In place of calculations or measurements, all entries below give a machine-learned model's estimate of what the named method would yield. Some random noise has been added.

Turning to a complex of Ni substituting for Ge and one Fe atom in an interstitial position at nearest-neighbour separation in Ge (Fd-3m) (remark: all defects neutral), the estimated HSE06 defect-pair binding energy amounts to 1.6 eV.
If you need the interstitial trapping energy (energy before capture minus energy after, neutral charge states throughout) for a single C interstitial added to the AsV complex in Si, estimated HSE06 gives 4.93 eV.
In the estimated HSE06 description of Fe on the Si sublattice and an interstitial Hf atom on neighbouring sites in Si (remark: all defects neutral), the binding energy is 1.98 eV.
With the estimated HSE06 functional, the neutral complex binding energy for substitutional Nb on the Si site as a nearest neighbour of an extra Ru atom between lattice sites in SiGe, ordered as zinc blende (the real alloy is random) works out to 1.25 eV.
